Estimated by a model fitted to DFT

## alpha-Al2O3 (R-3c), Ge_Al substitution next to interstitial Cu
surrogate HSE06 results
remark: shallow levels aren't counted
transition level for +3/+2 relative to the VBM: 2.16 eV

## m-HfO2, B_Hf substitutional defect directly beside one La atom in place of a host Hf atom
ML-estimated HSE06 results
remark: shallow levels aren't counted
ε(0/-1) referenced to the valence band edge: 1.45 eV